A fitted model's guesses for known or invented materials.

HfO$_{2}$ in #62, carbon atom occupying an oxygen lattice site by ML-r²SCAN with HSE06 band edges (remark: further charges may be stable) → transition level above valence band (0/-1) 2.92 eV
BaRh2Zn in Pmmn by ML-r²SCAN → predicted band gap 0.00 eV
C$_{14}$H$_{12}$ClIN$_{2}$O$_{3}$ in #2 by ML-r²SCAN+U → mean electron effective mass 8.1 electron masses
6H-SiC (000$\bar{1}$) contacted by WB$_{2}$ by ML-r²SCAN with HSE06 band edges (remark: this method failed a lab check) → electron barrier 0.38 eV